# A fitted model's guesses for real and hypothetical materials (not calculations)

Q: What does ML-r2SCAN+rVV10 give for Cl2Hg3Se2 (I213, No. 199)?
A: The estimated energy band gap is 2.4 eV.